{"formula": "amorphous Si15Ga8Te77", "xc": "ML-HSE06 hybrid DFT", "remark": "a learned potential made the glass", "estimated E_g excluding tail states [eV]": 1.43}
{"formula": "non-crystalline Ge0.42As0.2Se0.38", "xc": "ML-r2SCAN+D3", "remark": "a learned potential made the glass", "estimated E_g excluding tail states [eV]": 1.34}
{"formula": "non-crystalline Si0.9Al0.05Sr0.05O1.925", "xc": "ML-r2SCAN meta-GGA", "remark": "a learned potential made the glass", "estimated bandgap with tail states [eV]": 4.74}
{"formula": "non-crystalline Ga0.18Ge0.27Si0.2Te0.35", "xc": "ML-HSE06 hybrid DFT", "remark": "a learned potential made the glass", "estimated E_g excluding tail states [eV]": 1.55}